# A fitted model's guesses for possibly hypothetical materials

Calculations on Fm-3m PbSe(100) on R-3m NaLuS2(10-14) with ML-r2SCAN+rVV10 with HSE06 band edges yield a ΔE_v (PbSe relative to NaLuS2) of 1.4 eV.

Calculations on the rhombohedral KDyS2(10-14)/cubic SiGe(110) interface with ML-r2SCAN+rVV10 with HSE06 band edges (remark: 4f levels left out) yield a ΔE_v (KDyS2 relative to SiGe) of -2.0 eV.

Calculations on Hg3OCl2 in P-1 with ML-r2SCAN+rVV10 yield a hole eff. mass of 1.3 m_0.

Calculations on a neutral vacant O site (Va_O) in Pb3Ru3O10 in Imm2, orthorhombic (O-rich) with ML-r²SCAN yield a formation enthalpy of 0.7 eV.

Calculations on Zn(0001)/LiTaO3(10−10) with ML-r2SCAN+rVV10 (remark: this method failed a lab check) yield a separation work of 0.5 J/m^2.

With ML-r2SCAN+rVV10, we obtain for ScAl3C2F4 in P-42m, tetragonal a shear modulus of 65 GPa.

With ML-r²SCAN, we obtain for Sr3WO6 in R-3, rhombohedral an ion-clamped dielectric constant of 3.6.

Calculations on a Sr-on-Hf antisite (Sr_Hf) in SrHfS3 in Pnma, orthorhombic (growth conditions most conducive to defect formation) with ML-r2SCAN+rVV10 with HSE06 band edges (remark: further charges may be stable) yield a ΔH_f (E_F = E_VBM + E_g/2) of 1.8 eV.

Calculations on monoclinic CoGe(001) on a tetragonal InGaP2(001) [zincblende (100)] substrate, coincidence cell 3 with ML-r2SCAN+rVV10 with HSE06 band edges (remark: this method failed a lab check) yield a Schottky barrier height for electrons of 1.0 eV.

Calculations on the (001) facet of Ti3Sn in Pmmn, orthorhombic with an ML model of the study of adsorption in HSE06 (starting from r2SCAN's structures) yield a HSE06 adsorption energy of F of -2.7 eV.

With ML-r2SCAN+rVV10, we obtain for Sr(111)/ScB2(10−11) (remark: this method failed a lab check) a separation work of 1.6 J/m^2.

With an ML model of the study of adsorption in HSE06+D4 (starting from r2SCAN's structures), we obtain for the (0001) facet of HoMo2In2C2 in P63/mmc, hexagonal a ΔE_O* (HSE06+D4) of 0.1 eV.